These calculated values have been blurred a little, so none is exact

approximate HSE06 run on fluorite CaF2, Sc on Ca moving with a neighbouring V_Ca [-1] finished: migration barrier (in all three dimensions) = 2.48 eV